Crystal, Symmetry, System, Functional, Remark, Result
GaMnZn2O5, Ima2, -, ML-r2SCAN+U, -, elastic modulus c33 245 GPa
Al2BiP3, Cc, -, ML-DFT (r2SCAN), -, piezoelectric voltage constant g33 maximized over crystal orientation 16 mV m/N
Fr3As2Br9, Pnma, -, ML-DFT (r2SCAN), -, atomic volume 36.4 Å³ per atom
BaSb2F12, P-1, "point defect La_Ba, under the most favorable growth conditions for the defect", ML-r2SCAN+rVV10 with HSE06 band edges, further charges may be stable, ΔEf(q = +1) with the Fermi energy at the VBM -4.09 eV